{"formula": "ordered Ba0.5Sr1.5TiMnO6", "sg": "P-3m1", "xc": "ML-hybrid DFT (HSE06)", "high-frequency dielectric constant": 6.01}
{"formula": "InGaP2 with an amorphous BO0.6N0.6 overlayer", "xc": "ML-r2SCAN with hybrid band edges", "remark": "a learned potential made the glass; this method failed a lab check", "conduction band discontinuity (B1O0.6N0.6 relative to InGaP2) [eV]": 3.63}